# ML estimates (not calculations)

compound	theory	remark	conduction-band offset (second layer minus the first layer) [eV]
PbSnO3/BiScO3 heterojunction grown on Ba0.5Sr0.5Zr0.25Hf0.75O3(001)	an ML model of a dielectric-dependent hybrid + SOC	this method failed a lab check	0.58
SrxCa1−xTiO3 (x = 0.5)/AgTaO3 heterojunction grown on KNbO3(001)	an ML model of a dielectric-dependent hybrid + SOC	this method failed a lab check	0.07